These calculated values have been blurred a little, so none is exact

formula & symmetry & case & theory & remark & result \\
\hline
diamond cubic Si & Fd-3m & As on Si's site next to Sb on Si's site & approximate HSE06 & - & binding energy E$_b$ ((As$_{Si}$-Sb$_{Si}$)$^{•}$ formed from As$_{Si}^{•}$ + Sb$_{Si}^{•}$ + e⁻, > 0 is attractive) -0.09 eV \\
monoclinic HfO2 & P21/c & Ba on Hf's site next to interstitial F & approximate HSE06 & Ba_Hf–F_i can rearrange into a lower defect; F_i can rearrange into a lower defect & binding energy E$_b$ (n-type limit, E$_F$ = E$_c$, > 0 is attractive) 0.92 eV \\
rutile stannic oxide & - & (Al$_{Sn}$ + Ta$_{Sn}$) complex & approximate HSE06 & - & binding energy E$_b$ ((Al$_{Sn}$-Ta$_{Sn}$)$^{•}$ formed from Al$_{Sn}^{×}$ + Ta$_{Sn}^{•}$, > 0 is attractive) -0.03 eV \\
monoclinic zirconium dioxide & - & (Y$_{Zr}$ + H$_{i}$) complex & approximate HSE06 & - & binding energy E$_b$ ((Y$_{Zr}$-H$_{i}$)$^{•}$ formed from Y$_{Zr}^{×}$ + H$_{i}^{•}$, > 0 is attractive) 0.29 eV \\
zinc-blende gallium(III) arsenide & - & (Cu$_{Ga}$ + In$_{Ga}$) complex & approximate HSE06 & - & binding energy E$_b$ ((Cu$_{Ga}$-In$_{Ga}$)′′ formed from Cu$_{Ga}$′′ + In$_{Ga}^{×}$, > 0 is attractive) 0.29 eV \\
zircon (ZrSiO$_4$) & - & (P$_{Si}$ + Y$_{Zr}$) complex & approximate HSE06 & - & binding energy E$_b$ ((P$_{Si}$-Y$_{Zr}$)$^{×}$ formed from P$_{Si}^{•}$ + Y$_{Zr}$′, > 0 is attractive) 0.32 eV \\
wurtzite zinc(II) oxide & P6$_3$mc & (Li$_{Zn}$ + Mg$_{Zn}$) complex & approximate HSE06 & a level of Li_Zn(0) may be missing; Li_Zn probably holds its hole too weakly here & binding energy E$_b$ ((Li$_{Zn}$-Mg$_{Zn}$)$^{×}$ formed from Li$_{Zn}^{×}$ + Mg$_{Zn}^{×}$, > 0 is attractive) 0.07 eV \\
α-quartz silicon dioxide & - & (Ge$_{Si}$ + N$_{O}$) complex & approximate HSE06 & - & binding energy E$_b$ ((Ge$_{Si}$-N$_{O}$)$^{••}$ formed from Ge$_{Si}^{×}$ + N$_{O}^{•}$ + h⁺, > 0 is attractive) 0.45 eV \\
InGaZnO4 & P2/m & Mg on Zn's site next to a vacancy of Zn, an ordered alloy & approximate HSE06 & the host may rearrange around Mg_Zn–v_Zn(0); the host may rearrange around v_Zn(0) & binding energy E$_b$ (neutral defects, > 0 is attractive) -0.37 eV \\
3C-SiC & F-43m & B on Si's site next to P on Si's site & approximate HSE06 & - & binding energy E$_b$ ((B$_{Si}$-P$_{Si}$)$^{×}$ formed from B$_{Si}$′ + P$_{Si}^{•}$, > 0 is attractive) 0.67 eV \\
cubic BAs & F-43m & vacancy of As next to interstitial H & approximate HSE06 & v_As–H_i(-1) can rearrange into a lower defect; v_As–H_i can rearrange into a lower defect; v_As(-1) can rearrange into a lower defect & binding energy E$_b$ (n-type limit, E$_F$ = E$_c$, > 0 is attractive) 3.11 eV \\
wurtzite gallium(III) nitride & P6$_3$mc & (Mn$_{Ga}$ + Ga$_{i}$) complex & approximate HSE06 & Mn_Ga–Ga_i(+1) has rearranged away from the named sites & binding energy E$_b$ (neutral defects, > 0 is attractive) 3.51 eV \\
zircon-type hafnium orthosilicate & - & (B$_{Si}$ + Vac$_{O}$) complex & approximate HSE06 & B_Si–v_O(-5) has rearranged away from the named sites; some electrons of B_Si–v_O(-5) may be the host's own; B_Si–v_O(-5) may not be converged; some electrons of v_O(-3) may be the host's own & binding energy E$_b$ (n-type limit, E$_F$ = E$_c$, > 0 is attractive) -0.98 eV \\
A-type lanthana & - & (F$_{O}$ + O$_{i}$) complex & approximate HSE06 & the host may rearrange around F_O–O_i(+1) & binding energy E$_b$ ((F$_{O}$-O$_{i}$)$^{•}$ formed from F$_{O}^{•}$ + O$_{i}^{×}$, > 0 is attractive) 0 eV \\
sapphire (aluminum oxide) & - & (La$_{Al}$ + Cu$_{i}$) complex & approximate HSE06 & - & binding energy E$_b$ ((La$_{Al}$-Cu$_{i}$)$^{•••}$ formed from La$_{Al}^{×}$ + Cu$_{i}^{•••}$, > 0 is attractive) 0.66 eV \\
hexagonal boron nitride & - & (Si$_{B}$ + Vac$_{B}$) complex & approximate HSE06 & Si_B–v_B(+1) has rearranged away from the named sites; v_B can rearrange into a lower defect & binding energy E$_b$ ((Si$_{B}$-Vac$_{B}$)$^{•}$ formed from Si$_{B}^{•}$ + Vac$_{B}^{×}$, > 0 is attractive) 1.87 eV \\
tetragonal stannous oxide & - & (Ga$_{Sn}$ + Ga$_{Sn}$) complex & approximate HSE06 & - & binding energy E$_b$ (neutral defects, > 0 is attractive) 0.4 eV \\
zinc-blende gallium(III) phosphide & F$\bar{4}$3m & (S$_{P}$ + Vac$_{P}$) complex & approximate HSE06 & S_P–v_P(-2) can rearrange into a lower defect; S_P–v_P can rearrange into a lower defect; v_P(-3) can rearrange into a lower defect; v_P can rearrange into a lower defect; a lower state of v_P(-3) may be missing & binding energy E$_b$ ((S$_{P}$-Vac$_{P}$)′′ formed from S$_{P}^{•}$ + Vac$_{P}$′′′, > 0 is attractive) 0.87 eV \\
HfZrO4 & Pc & Sc on Hf's site next to Ta on Hf's site, an ordered alloy & approximate HSE06 & the host may rearrange around Sc_Hf(+1) & binding energy E$_b$ (Fermi level at the host's own trapped hole's level, > 0 is attractive) -0.34 eV \\
wurtzite aluminum nitride & - & (B$_{Al}$ + Zr$_{Al}$) complex & approximate HSE06 & - & binding energy E$_b$ ((B$_{Al}$-Zr$_{Al}$)′ formed from B$_{Al}^{×}$ + Zr$_{Al}$′, > 0 is attractive) 0.67 eV \\
bixbyite indium(III) oxide & - & (W$_{In}$ + H$_{i}$) complex & approximate HSE06 & - & binding energy E$_b$ (n-type limit, E$_F$ = E$_c$, > 0 is attractive) -0.28 eV \\
MgO & Fm-3m & B on Mg's site next to interstitial H & approximate HSE06 & - & binding energy E$_b$ ((B$_{Mg}$-H$_{i}$)$^{••}$ formed from B$_{Mg}^{•}$ + H$_{i}^{•}$, > 0 is attractive) 0.93 eV \\
diamond (carbon) & - & (C$_{i}$ + H$_{i}$) complex & approximate HSE06 & - & binding energy E$_b$ ((C$_{i}$-H$_{i}$)$^{•}$ formed from C$_{i}^{×}$ + H$_{i}^{•}$, > 0 is attractive) 3.91 eV \\
2H-tungsten diselenide & - & (Re$_{W}$ + H$_{i}$) complex & approximate HSE06 & the donor level of Re_W is probably too deep & binding energy E$_b$ ((Re$_{W}$-H$_{i}$)$^{••}$ formed from Re$_{W}^{•}$ + H$_{i}^{•}$, > 0 is attractive) -0.05 eV \\
argutite (germania) & - & (Al$_{Ge}$ + N$_{O}$) complex & approximate HSE06 & Al_Ge–N_O(+4) may not be converged; the host may rearrange around N_O(+4) & binding energy E$_b$ ((Al$_{Ge}$-N$_{O}$)$^{••••}$ formed from Al$_{Ge}^{×}$ + N$_{O}^{••••}$, > 0 is attractive) 3.39 eV \\
zinc-blende indium(III) phosphide & - & (N$_{P}$ + H$_{i}$) complex & approximate HSE06 & - & binding energy E$_b$ ((N$_{P}$-H$_{i}$)$^{×}$ formed from N$_{P}^{×}$ + H$_{i}^{•}$ + e⁻, > 0 is attractive) 1.39 eV \\